Surrogate-model predictions for possibly hypothetical materials

| Crystal | Symmetry | Functional | Result |
|---|---|---|---|
| Sr3In(BO3)3 | R-3, #148 | ML-r2SCAN | electronic contribution to the dielectric constant 3.08 |
| GaAs2 | P-31m, #162 | ML-r2SCAN and r2SCAN+rVV10 | electronic contribution to the dielectric constant 11.6 |
| La2AsPO8 | C2/c, #15 | ML-HSE06 | electronic contribution to the dielectric constant 3.26 |
| SrCa3F8 | Pm-3m | ML-r2SCAN | electronic contribution to the dielectric constant 2.20 |
| Ga3Se4 | Pnma, #62 | ML-r2SCAN | electronic part of the relative permittivity at the r²SCAN level 6.77 |
| Cd4BeSi10O25 | Ccc2, #37 | ML-r2SCAN | electronic contribution to the dielectric constant 2.55 |
| Tl4Cd2Ge4WO15 | Pmn21 | ML-r2SCAN | electronic contribution to the dielectric constant 3.92 |
| LiNdSe2 | R-3m, #166 | ML-r2SCAN | electronic part of the relative permittivity at the r²SCAN level 6.32 |
| BaVF5 | C2/c | ML-HSE06 | electronic contribution to the dielectric constant 2.17 |
| Hf2Sn3O10 | Cmm2, #35 | ML-r2SCAN | electronic contribution to the dielectric constant 4.16 |
| Al2Ge2O7 | C2/m | ML-HSE06 | electronic contribution to the dielectric constant 3.05 |
| CdTiN3H6Br3 | C2/c | ML-r2SCAN and r2SCAN+rVV10 | electronic contribution to the dielectric constant 3.99 |
| GaHf2NbO8 | C2, #5 | ML-r2SCAN | electronic contribution to the dielectric constant 4.96 |
| CaBa3O4 | P-62c | ML-r2SCAN | electronic part of the relative permittivity at the r²SCAN level 3.85 |
| Be2SnSiP4 | I-4, #82 | ML-r2SCAN | electronic part of the relative permittivity at the r²SCAN level 9.3 |
| sodium antimony disulfide | C2/c, #15 | ML-r2SCAN | electronic part of the relative permittivity at the r²SCAN level 7.06 |
| Na6ZnS4 | P63mc, #186 | ML-HSE06 | electronic contribution to the dielectric constant 3.53 |
| CsNa2Cu3P2 | R-3m, #166 | ML-r2SCAN and r2SCAN+rVV10 | electronic contribution to the dielectric constant 9.2 |
| SrMgO2 | R-3m, #166 | ML-HSE06, on the structure from r2SCANh | high-frequency dielectric constant (HSE06) 3.31 |
| Cd2Al3YS8 | R-3m, #166 | ML-HSE06 | electronic contribution to the dielectric constant 5.62 |
| Ca2YSb2F | Pnma, #62 | ML-r2SCAN | electronic contribution to the dielectric constant 9.6 |
| LuNp2Sc3O12 | P42/mnm, #136 | ML-HSE06 | electronic contribution to the dielectric constant 4.51 |
| Ba2HfSeS3 | Immm, #71 | ML-r2SCAN and r2SCAN+rVV10 | electronic contribution to the dielectric constant 6.40 |
| CsYHf6Ti3S20 | R-3m, #166 | ML-HSE06 | electronic contribution to the dielectric constant 5.88 |
| CaAs2O6 | P-31m | ML-r2SCANh | electronic contribution to the dielectric constant 3.24 |
| CaMgTi2O6 | Ima2, #46 | ML-r2SCANh | electronic contribution to the dielectric constant 4.47 |
| La6MnSn2Se14 | P3, #143 | ML-r2SCAN and PBEsol+U | electronic contribution to the dielectric constant 8.8 |
| C2H6BaN8Ge4 | C2/c, #15 | ML-HSE06 | electronic contribution to the dielectric constant 3.51 |
| BaTiSi2O7 | Cmcm, #63 | ML-r2SCAN | electronic part of the relative permittivity at the r²SCAN level 3.09 |
| BaSr7Si8Sn8O40 | C2/c, #15 | ML-HSE06 | electronic contribution to the dielectric constant 3.02 |
| Pb2Be(BS3)2 | P21/c, #14 | ML-r2SCAN and HSE06 | electronic contribution to the dielectric constant 6.39 |
| Ca3In6FeSe2O17 | Pbcn, #60 | ML-r2SCAN+U and HSE06 | electronic contribution to the dielectric constant 3.87 |